# Surrogate-model predictions (not first-principles results)

ML-r²SCAN run on non-crystalline Ge33Te29Se38 (remark: a learned potential made the glass) finished: dielectric constant κ (static) = 14.7
ML-r2SCAN with HSE06 band edges run on Mg2SiSe4 [Cmc21], selenium vacancy (remark: further charges may be stable) finished: (+1/0) thermodynamic transition level above the valence band edge = 1.16 eV